Approximate values from a learned model for materials that may not exist:

## Nb5Al3B [P63/mcm]
ML-DFT (r2SCAN) results
Drude plasma energy ħΩ_p: 2.88 eV

## Mg2Pt4Ga3Ge [P-4m2]
ML-DFT (r2SCAN) results
Drude plasma energy ħΩ_p: 4.76 eV

## Sr2AuSi3 [Pmma]
ML-DFT (r2SCAN) results
Drude plasma energy ħΩ_p: 2.22 eV

## RhPdPt2 [P4/mmm]
ML-DFT (r2SCAN) results
Drude plasma energy ħΩ_p: 7.10 eV